Using SrLa2ZnO5? Its ML-estimated average volume per atom is 14.13 Å³.
Reminder to self: ML-estimated electron affinity χ of Na5ReN4 = 0.65 eV.
Under ambient conditions, gallium(I) bromide has an ML-estimated formation enthalpy of -0.72 eV/atom.
Similarly, the ML-estimated Debye temperature of TmAl3GeO8 is 510 K.
Li6MoN4 / ML-estimated band gap E_g / 3.2 eV
In V7BiO19 (P-6c2) the ML-estimated cell parameter a is 7.56 Å at room temperature.
In the case of NaBa(TaS3)2, the room-temperature ML-estimated forbidden gap is 0.74 electronvolts.
AgH2C2La3 (P-1) / ML-estimated average volume per atom / 18.13 Å³